BiGa2In9 (No. 123) | ML-r2SCAN | estimated band gap including spin-orbit coupling 0.0 eV
CaIrZn4 (No. 216) | ML-HSE06 | estimated band gap including spin-orbit coupling 0.1 eV
Al6SeSr (No. 123) | ML-r2SCAN | estimated band gap including spin-orbit coupling 0.0 eV
BaCaCl2F2 (No. 99) | ML-r2SCAN+rVV10 | estimated band gap including spin-orbit coupling 5.9 eV
Au6Co26IrLa (No. 7) | ML-r2SCAN | estimated band gap including spin-orbit coupling 0.0 eV
Hf2ZrO6 (P-3m1) | ML-HSE06 | estimated band gap including spin-orbit coupling 5.1 eV
Ca2Ga3Sn (No. 8) | ML-r2SCAN | estimated band gap including spin-orbit coupling 0.0 eV
BiS2TeY (No. 160) | ML-HSE06 | estimated band gap including spin-orbit coupling 0.9 eV
FeBeTeO6 (P-31c) | ML-r2SCAN+U | estimated band gap including spin-orbit coupling 0.0 eV
MnO19Rb6Sr6Te3 (No. 8) | ML-r2SCAN | estimated band gap including spin-orbit coupling 1.5 eV
C11H12Cl3N2O2SbS (No. 2) | ML-HSE06 | estimated band gap including spin-orbit coupling 3.6 eV
AmF6KSr2 (No. 14) | ML-r2SCAN+U | estimated band gap including spin-orbit coupling 0.8 eV
Ga4AsP3 (Pmn21) | ML-HSE06 | estimated band gap including spin-orbit coupling 2.0 eV
BiF5Sn (No. 9) | ML-r2SCAN | estimated band gap including spin-orbit coupling 3.2 eV
Ti12Mn2Si3Sb3P3C6 (P-62m) | ML-r2SCAN | estimated band gap including spin-orbit coupling 0.0 eV
Bi4O7 (P-1) | ML-HSE06 | estimated band gap including spin-orbit coupling 2.2 eV
AgAuCrTe6W2 (No. 160) | ML-r2SCAN+rVV10 | estimated band gap including spin-orbit coupling 0.0 eV
Ag2CoHfNiRu (No. 107) | ML-r2SCAN | estimated band gap including spin-orbit coupling 0.0 eV
B3BrCuH4N3 (No. 2) | ML-HSE06 | estimated band gap including spin-orbit coupling 3.7 eV
Cl2F2KY (No. 123) | ML-HSE06 | estimated band gap including spin-orbit coupling 6.7 eV
SnGeS2 (R-3m) | ML-r2SCAN+rVV10 | estimated band gap including spin-orbit coupling 0.0 eV
MoTeSe2 (I-43m) | ML-r2SCAN+rVV10 | estimated band gap including spin-orbit coupling 0.6 eV
Ca3Cu2GeSn (No. 44) | ML-r2SCAN | estimated band gap including spin-orbit coupling 0.0 eV
Ba4MnSn3I12Br4 (C2/m) | ML-HSE06 | estimated band gap including spin-orbit coupling 2.5 eV
Ge15HfSe8Te8 (No. 1) | ML-HSE06 | estimated band gap including spin-orbit coupling 0.7 eV
Bi3ClO4 (No. 52) | ML-HSE06 | estimated band gap including spin-orbit coupling 3.3 eV
C12H18SrN8O10 (No. 14) | ML-HSE06 | estimated band gap including spin-orbit coupling 5.0 eV
AuNaS3Te (No. 11) | ML-HSE06 | estimated band gap including spin-orbit coupling 1.1 eV
Be2CdK2Se4 (No. 12) | ML-HSE06 | estimated band gap including spin-orbit coupling 2.8 eV
CsGdMo2O8 (No. 13) | ML-r2SCAN | estimated band gap including spin-orbit coupling 3.8 eV
Ac2Ge3Te2Se4 (I4/m) | ML-HSE06 | estimated band gap including spin-orbit coupling 1.4 eV
AcAlO6W (No. 149) | ML-HSE06 | estimated band gap including spin-orbit coupling 4.2 eV